# A fitted model's guesses (not first-principles results)

According to ML-r²SCAN, a Hf₃Pb electrode on Al₂O₃, interfacial oxygen 2 nm⁻² (remark: a learned potential made the glass; this method failed a lab check) has an effective gate work function φ_m,eff of 3.77 eV.
According to ML-r2SCAN with hybrid band edges, Be₀.₈Si₀.₂O₁.₂ on Ge (remark: a learned potential made the glass; this method failed a lab check) has a conduction-edge offset (Be₀.₈Si₀.₂O₁.₂ relative to Ge) of 4.09 eV.